Rough figures, taken from calculations and perturbed at random

When germanium in place of one silicon atom paired with a nitrogen vacancy in β-Si3N4 is calculated with approximate HSE06, the binding energy (positive if they attract) (Ge_Si(0) + v_N(-1) → Ge_Si–v_N(-1)) is 1.18 eV.
We ran approximate HSE06 on interstitial La in the +3 charge state in rutile GeO2 (remark: r2SCAN's barrier changed by -0.31 eV from the smaller supercell to the larger, so it may not be converged in the cell's size; In r2SCAN a form with the displaced host atom further from the guest, or the host further rearranged, lies up to 0.1 eV below the lowest compact form) and found that its kinetic barrier to long-range diffusion (in all three dimensions) is 2.81 eV.
When the Ca_Ga-F_i pair in wurtzite GaN is calculated with approximate HSE06 (remark: Ca_Ga–F_i(+1) can rearrange into a lower defect; Ca_Ga–F_i can rearrange into a lower defect; F_i can rearrange into a lower defect), the binding energy (positive if they attract) (Ca_Ga(0) + F_i(+1) → Ca_Ga–F_i(+1)) is 0.71 eV.
When a nearest-neighbor pair of interstitial H and Te in place of one Si atom in c-Si is calculated with approximate HSE06, the binding energy at E_F = mid-gap is 1.62 eV.
When a V_Mo vacancy in 2H-MoS2 (P63/mmc) is calculated with approximate HSE06 (remark: v_Mo(-3) may not be converged), the transition level above valence band (-2/-3) is 1.25 eV.
We ran approximate HSE06 on the V_Cu defect directly beside a vacancy on the Cu sublattice in cuprite Cu2O (remark: the host may rearrange around v_Cu(0)) and found that its binding energy, neutral complex from neutral partners is 0.48 eV.
When Ge on the C sublattice and substitutional Al on the C site side by side in diamond is calculated with approximate HSE06, the pair binding energy (Al_C(-1) + Ge_C(0) → Al_C–Ge_C(-1)) is -3.21 eV.
We ran approximate HSE06 on a Ca atom occupying an Al site next to a Mg_Al substitution in alpha-Al2O3 (R-3c) (remark: the host may rearrange around Ca_Al–Mg_Al(+1)) and found that its location of ε(+1/0) above the valence band edge is 1.08 eV.
We ran approximate HSE06 on a N atom occupying an O site paired with Sr in place of one Hf atom in polar orthorhombic HfO2 (remark: the host may rearrange around N_O–Sr_Hf(+5); N_O–Sr_Hf(+5) may not be converged; the host may rearrange around N_O–Sr_Hf(+3)) and found that its transition level for +5/+3 relative to the VBM is 0.39 eV.
When vacancy-mediated magnesium diffusion in Ti (P63/mmc) (hcp, on Ti's site, paired with a vacancy of Ti) is calculated with approximate r2SCAN, the migration barrier (within the (0 0 1) plane) is 0.86 eV.
We ran approximate HSE06 on a single Se atom replacing As paired with a single Se atom replacing As at nearest-neighbour distance in zinc-blende GaAs and found that its charge-neutral pair binding energy is -0.27 eV.
We ran approximate HSE06 on a complex of interstitial H and O occupying one N site at nearest-neighbour separation in bulk hexagonal BN and found that its stabilization energy of the pair in O_N(+1) + H_i(0) → O_N–H_i(+1) is 0.58 eV.
We ran approximate HSE06 on the Sc_Hf substitutional defect and one Sc atom in place of a host Hf atom on neighbouring sites in HfZrO4 (Pc) (an ordered alloy) (remark: the host may rearrange around Sc_Hf–Sc_Hf(+1)) and found that its ε(+1/0) − E_V is 0.22 eV.
When He atom at an interstitial site in Ir (Fm-3m) (fcc) is calculated with approximate r2SCAN, the energy barrier for diffusion (excluding formation) (in all three dimensions) is 0.13 eV.
When Mg substituting Zr and migrating via a Zr vacancy carrying total charge -6 in ZrO2 (monoclinic) is calculated with approximate r2SCAN (remark: The guest and the vacancy have formal charges of one sign, so they may repel, and be kept together only by the definition), the migration enthalpy (along [0 0 1]) is 2.02 eV.
When the Ga_Cd-Ga_Cd pair in zinc-blende CdTe is calculated with approximate HSE06, the binding energy in the neutral charge state is -0.07 eV.